# Learned estimates of DFT results for real and hypothetical materials

Within ML-HSE06, NaSb3O4F2 (Amm2) is found to have an estimated E_gap of 3.2 eV. FrRbF3 (francium rubidium fluoride) (C2/m) was studied in ML-HSE06, where its estimated E_gap equals 3.4 eV. Ba2MnRuO6 (barium manganese ruthenium oxide) (I4/mmm) was studied in ML-HSE06, where its estimated E_gap equals 0.9 eV. Within ML-HSE06, CdLaTi2O6 (cadmium lanthanum titanium oxide) (Pc) is found to have an estimated E_gap of 1.1 eV. Co3Al2O6 (P21/c) was studied in ML-HSEsol, where its estimated E_gap equals 3.8 eV. Within ML-HSE06, Ag8Cu7InAl16S32 (Cm) is found to have an estimated E_gap of 2.2 eV. NaSrNbVO6 (I4122) was studied in ML-HSE06, where its estimated E_gap equals 1.8 eV. B16H12Cu2HgCl4N2O (C2/c) was studied in ML-HSE06, where its estimated E_gap equals 2.8 eV. W4SO3F16 (P-1) was studied in ML-G0W0 with spin-orbit coupling, where its estimated E_gap equals 6.1 eV. Within ML-HSE06, Re2SeS3 (P-1) is found to have an estimated E_gap of 1.6 eV. Within ML-HSE06, YV2O5 (yttrium vanadium oxide) (C2/c) is found to have an estimated E_gap of 1.9 eV. Cr4SnS8 (chromium tin sulfide) (R-3m) was studied in ML-HSE06, where its estimated E_gap equals 0.0 eV. In2GeP (R-3m) was studied in ML-HSE06, where its estimated E_gap equals 0.0 eV. zinc silicon diarsenide (I-42d) was studied in ML-DD-r²SCANH with spin-orbit coupling, where its estimated E_gap equals 1.8 eV. Within ML-HSE06, Sc4HfN5 (C2/m) is found to have an estimated E_gap of 0.0 eV. Within ML-HSE06, Nb2PtTe7 (C2/m) is found to have an estimated E_gap of 0.0 eV. Within ML-HSE06, Cd7ZnNHTe8 (P-1) is found to have an estimated E_gap of 1.5 eV. Within ML-HSE06, TaBr4Cl (P-1) is found to have an estimated E_gap of 3.1 eV. Within ML-DD-r²SCANH with spin-orbit coupling, TlNa7Ga8O16 (thallium sodium gallium oxide) (Pm) is found to have an estimated E_gap of 5.1 eV. Within ML-GW (G0W0 from r²SCAN), BaAlH5 (barium aluminum hydride) (Pna21) is found to have an estimated E_gap of 4.7 eV. MgNbO5 (P21/m) was studied in ML-HSE06, where its estimated E_gap equals 2.9 eV. Ca5MgO6 (calcium magnesium oxide) (P-3m1) was studied in ML-HSE06, where its estimated E_gap equals 5.5 eV. AgHg2AlO4 (silver mercury aluminum oxide) (I-4) was studied in ML-DD-r²SCANH with spin-orbit coupling, where its estimated E_gap equals 1.0 eV. Within ML-HSE06, Sr3PtS2 (Immm) is found to have an estimated E_gap of 2.8 eV. Cu3CdSbS5 (P-43m) was studied in ML-HSE06, where its estimated E_gap equals 0.0 eV. Within ML-HSE06, Ca2MgScAlGeS8 (P1) is found to have an estimated E_gap of 3.2 eV. Ag2MoO2F4 (C2/m) was studied in ML-HSE06, where its estimated E_gap equals 3.2 eV. Within ML-HSE06, MnCaF6 (R-3) is found to have an estimated E_gap of 5.6 eV. Within ML-HSE06, indium(III) phosphate (I41md) is found to have an estimated E_gap of 3.9 eV. ordered AgTe0.5S1.5 (Cc) was studied in ML-DD-r²SCANH with spin-orbit coupling, where its estimated E_gap equals 2.2 eV. Within ML-HSE06, Hg4Ir4O13 (mercury iridium oxide) (F-43m) is found to have an estimated E_gap of 0.0 eV. Rb2PdClF3 (Amm2) was studied in ML-HSE06, where its estimated E_gap equals 3.5 eV.